Estimates, from a fitted model

For each compound: ML-estimated direct gap [electron-volts]; ML-estimated band gap [eV]; ML-estimated melting point [K]; ML-estimated hardness [gigapascals]
EuCdBeAs2 = 1.24 0.94 1437 4.5
VO3Te4 = 1.27 1.13 854 2.1
InBa₆N₅ = 1.14 0.99 1271 3.1
SiPb₂Cl₂O₃ = 4.45 4.06 1037 1.8
CuHf₂TlSe₅ (Cmcm) = 1.10 0.87 1384 2.2
Cd₃MgSiP₄ = 2.03 1.82 1289 5.0
Sb₀.₅Hf₀.₁₆P₀.₅S₁.₈₄ = 2.14 1.90 878 1.3
GeC4O4 = 4.49 4.13 629 3.8